Estimates, from a fitted model

For each compound: ML-estimated band gap [electronvolts]; ML-estimated formation enthalpy [eV/atom]
Cs2DyAg3Te4 (cesium dysprosium silver telluride), 1.55 -0.93
Cs<sub>2</sub>Sr<sub>3</sub>(P<sub>2</sub>O<sub>7</sub>)<sub>2</sub>, 6.60 -2.96
Ba3LaLuSe6, 2.14 -2.23
Rb<sub>2</sub>LiBr<sub>2</sub>F, 6.88 -2.28
ClF, 3.67 -0.50
Sb<sub>1.25</sub>P<sub>0.75</sub>PbO<sub>6</sub>, 3.90 -1.83
Ba4La4GeSe12, 1.94 -2.07
Pr2PbO4, 3.12 -2.94
Li1.6K0.4CaW2O8, 4.29 -2.55
NiCu<sub>2</sub>GeSe<sub>4</sub>, 1.12 -0.31
Cd<sub>3.94</sub>Ni<sub>0.06</sub>O<sub>3</sub>, 1.55 -1.11
KNb<sub>3</sub>S<sub>8</sub>, 1.32 -1.10
CrSnSb0.9P0.1O6, 2.75 -1.98
Cu<sub>7</sub>GeS<sub>5</sub>I, 1.74 -0.33
Rb<sub>2</sub>Ce(PO<sub>4</sub>)<sub>2</sub>, 2.52 -2.91
Sr2RuNbO6, 0.91 -2.69